Rough figures, taken from calculations and perturbed at random.

Evaluating the (0/-) charge transition level above the VBM for Be<sub>Al</sub>–S<sub>N</sub> in wurtzite AlN (remark: at or just beyond a band edge in HSE06) with approximate DFT (r2SCAN) gives 5.28 eV.
What does approximate r2SCAN+rVV10 with HSE06 band edges give for the valence-band offset (ZrSe<sub>2</sub> minus InSe) of an InSe/ZrSe<sub>2</sub> van der Waals heterostructure (remark: this method failed a lab check: barrier for holes)? 0.3 eV.
The approximate hybrid DFT (HSE06) number for the association energy (neutral pair from neutral constituents, isolated defects minus complex) of Ca on La's site next to a vacancy of Al in rhombohedral LaAlO3 (R-3c) (remark: the host may rearrange around Ca_La–v_Al(0)) is 1.72 eV.
The value we adopt for the approximate hybrid DFT (HSE06) migration barrier in all three dimensions of O<sub>i</sub> migration in 3C-SiC (F-43m, neutral) (remark: r2SCAN's barrier changed by +0.33 eV from the smaller supercell to the larger, so it may not be converged in the cell's size) is about 2.8 eV.
For S on O's site next to interstitial O in α-quartz SiO2 (P3221) (remark: S_O–O_i(+2) has rearranged away from the named sites; the host may rearrange around S_O–O_i(+2)), the approximate hybrid DFT (HSE06) association energy ((S<sub>O</sub>–O<sub>i</sub>)<sup>2+</sup> formed from S<sub>O</sub><sup>+</sup> + O<sub>i</sub><sup>+</sup>, isolated defects minus complex) is about 3.29 eV.
For the shift in band alignment of AlN with respect to GaN for Mn replacing Al or Ga at the interface of AlN grown on GaN(0001) (areal density 2.85 × 10¹⁴ cm⁻²) (remark: a nearly equal site gives another shift), the approximate DFT (r2SCAN) value is -0.2 eV.
For diffusion of Al-site Fe via Al vacancies in zinc-blende AlAs (F-43m, -3 charge state, unpaired electrons: 5), we find the approximate hybrid DFT (HSE06) peak energy of the highest guest-atom jump to be about 0.5 eV.
For a system consisting of Pb_Ge or Pb_Si at the interface between Si and the Si<sub>0.75</sub>Ge<sub>0.25</sub>(001) substrate (areal density 1.66 × 10¹⁴ cm⁻²) (remark: the alloy is an ordered stand-in), the approximate DFT (r2SCAN) ΔE<sub>seg</sub> (Si<sub>0.75</sub>Ge<sub>0.25</sub> bulk → interface) is -0.02 eV.
When Li as an interstitial at the interface of Si0.5Ge0.5 on Si(110) (1.19×10¹⁴ per cm²) (remark: the alloy is an ordered stand-in) is treated with approximate DFT (r2SCAN), the dopant segregation energy (interface minus Si bulk) is -0.1 eV.
Approximate hybrid DFT (HSE06) predicts the (+/-) charge transition level above the VBM for Zr<sub>Si</sub>–H<sub>i</sub> in quartz (SiO<sub>2</sub>) (P3<sub>2</sub>21) to be about 4.8 eV.
For reference, the approximate r2SCAN+rVV10 with HSE06 band edges Schottky barrier Φ<sub>p</sub> for monolayer PbI<sub>2</sub> on a TaN (110) electrode (remark: the sheet didn't stay whole; this method failed a lab check: a barrier's change between two contacts, against spectra) is about 2.2 eV.
Approximate r2SCAN+rVV10 with HSE06 band edges valence-band offset (GaGeTe minus GeS) for a GaGeTe (0001) (R-3m)/GeS (001) (Pnma) heterostructure: -0.03 eV.
With approximate r2SCAN+rVV10 with HSE06 band edges, the valence-band offset (PtTeS minus WSeS) for a WSeS/PtTeS van der Waals heterostructure (remark: this method failed a lab check: barrier for holes) is -0.61 eV.
Within the approximate hybrid DFT (HSE06) approximation, the association energy (neutral pair from neutral constituents, isolated defects minus complex) for B on Ge's site next to interstitial F in zinc-blende SiGe (F-43m, an ordered alloy) (remark: B_Ge–F_i(0) can rearrange into a lower defect; B_Ge–F_i can rearrange into a lower defect; F_i can rearrange into a lower defect) takes the value about 1.3 eV.
Method: approximate r2SCAN+rVV10 with HSE06 band edges; property: valence-band offset (HfS<sub>2</sub> minus PtTeSe); structure: a PtTeSe/HfS<sub>2</sub> van der Waals heterostructure (remark: this method failed a lab check: barrier for holes); value: -0.82 eV.
Evaluating the conduction-band offset (SnO minus Ag<sub>2</sub>BaS<sub>2</sub>) for a SnO (001) (P4/nmm)/Ag<sub>2</sub>BaS<sub>2</sub> (0001) (P-3m1) heterostructure with approximate r2SCAN+rVV10 with HSE06 band edges gives -1.00 eV.
For a system consisting of diffusion of Rh-site Ti via Rh vacancies in fcc Rh (Fm-3m), the approximate DFT (r2SCAN) diffusion activation energy is 4.0 eV.
According to approximate hybrid DFT (HSE06), the association energy (neutral pair from neutral constituents, isolated defects minus complex) for N<sub>O</sub>–V<sub>O</sub> in monoclinic HfO<sub>2</sub> (P2<sub>1</sub>/c) equals about 2.7 eV.
